Estimates for ideal, clean interfaces

We ran estimated r²SCAN+rVV10 on Nb3Al2C(100) on Cr3Si(100) and found that its work of separation W_sep is 4.52 J m⁻².
When CoB(210) on Mg(0001) is calculated with estimated r²SCAN+rVV10, the work of separation W_sep is 2.59 J m⁻².
We ran estimated r²SCAN+rVV10 on P6/mmm ThNi2(10-10) on P21/m ZrTe3(001) and found that its work of separation W_sep is 2.25 J m⁻².
We ran estimated r²SCAN+rVV10 on TiS2(0001) on SnS(100) and found that its work of separation W_sep is 0.49 J m⁻².
We ran estimated r²SCAN+rVV10 on Cr3C2(001) on YPt2(100) and found that its work of separation W_sep is 3.67 J m⁻².
We ran estimated r²SCAN+rVV10 on V3Ge(110) on BaPd(010) and found that its work of separation W_sep is 1.77 J m⁻².
When Ga(001) on Sb2Te3(0001) is calculated with estimated r²SCAN+rVV10 (remark: this method failed a lab check: work of separation), the work of separation W_sep is 0.6 J m⁻².
When Pm-3m MgAg(110) on P3221 SiO2(01-11) is calculated with estimated r²SCAN+rVV10 (remark: this method failed a lab check: work of separation), the work of separation W_sep is 1.67 J m⁻².
We ran estimated r²SCAN+rVV10 on YAg(111) on Sn(101) and found that its work of separation W_sep is 2.22 J m⁻².
When hexagonal Co(10-10) on YSi(010) is calculated with estimated r²SCAN+rVV10, the work of separation W_sep is 3.34 J m⁻².
When Ta2C(01-11) on Ag3Sn(100) is calculated with estimated r²SCAN+rVV10, the work of separation W_sep is 2.31 J m⁻².
We ran estimated r²SCAN+rVV10 on Ti2GaC(0001) on TaGe2(10-10) and found that its work of separation W_sep is 3.93 J m⁻².